Machine-learning estimates, not calculations

At the ML-predicted r2SCAN+rVV10 level, Fm-3m YSb(100) on Pbcn FeAl3Si2(001) shows an ideal work of separation (W_sep) of 1.65 J/m^2. According to ML-predicted r2SCAN+rVV10, Im-3m Fe(111) on P63/mmc Zr2N2S(0001) (remark: this method failed a lab check: work of separation) has an ideal work of separation (W_sep) of 2.41 J/m^2. According to ML-predicted r2SCAN+rVV10, P4/mmm TaRu(101) on Pa-3 MgSe2(100) (remark: this method failed a lab check: work of separation) has an ideal work of separation (W_sep) of 2.53 J/m^2. At the ML-predicted r2SCAN+rVV10 level, I4/mmm TiH2 (101) deposited on R-3m Sb (0001) shows an ideal work of separation (W_sep) of 0.8 J/m^2. According to ML-predicted r2SCAN+rVV10, Pm-3m NdHg(111) on P63mc AlN(0001)A (remark: this method failed a lab check: work of separation) has an ideal work of separation (W_sep) of 2.95 J/m^2. At the ML-predicted r2SCAN+rVV10 level, P6/mmm LaGa2 (0001) deposited on Pnma SrH2 (100) (remark: this method failed a lab check: work of separation) shows an ideal work of separation (W_sep) of 1.24 J/m^2. At the ML-predicted r2SCAN+rVV10 level, I41/amd Sn (101) deposited on C2/m Ni3Sn4 (20-1) shows an ideal work of separation (W_sep) of 1.94 J/m^2. According to ML-predicted r2SCAN+rVV10, Mo(110) on RhSi(110) (FeSi structure) (remark: this method has passed no lab check, and failed one on pairs that react) has a separation work of 4.04 J/m^2. At the ML-predicted r2SCAN+rVV10 level, I4/mcm CuAl2 (110) deposited on P63/mmc Co (10-10) shows an ideal work of separation (W_sep) of 3.95 J/m^2. At the ML-predicted r2SCAN+rVV10 level, BaO-terminated BaTiO3 (001) (cubic perovskite type) with an Ag (111) overlayer (remark: this method failed a lab check: a work of adhesion's change between two substrates) shows a separation work of 0.61 J/m^2. At the ML-predicted r2SCAN+rVV10 level, Pnma HfSi(210) on Fm-3m NaI(100) (remark: this method failed a lab check: work of separation) shows an ideal work of separation (W_sep) of 0.45 J/m^2. According to ML-predicted r2SCAN+rVV10, R-3m Y2C (0001) deposited on P6/mmm LaZn5 (0001) has an ideal work of separation (W_sep) of 2.57 J/m^2.